Crystal & Space group & Functional & Square root of the mean-square Fermi velocity [×10⁵ m/s] \\
\hline
NbAu & Pnma & ML-DFT (r2SCAN) & 4.16 \\
SrMg3InSi3AgIr5 & P-1, No. 2 & ML-DFT (r2SCAN) & 4.97 \\
MgZrRuIr & P4mm & ML-DFT (r2SCAN) & 6.37 \\
Sr3Cu2Ga9 & Immm, No. 71 & ML-DFT (r2SCAN) & 6.38 \\
rock salt ErP & - & ML-DFT (r2SCAN) & 6.78 \\
LaFe4Si2 & R-3m & ML-DFT (r2SCAN) & 3.78 \\
La3Al4 & Immm, No. 71 & ML-DFT (r2SCAN) & 3.05 \\
Mn3Ni2Au3 & Immm, No. 71 & ML-DFT (r2SCAN) & 5.22 \\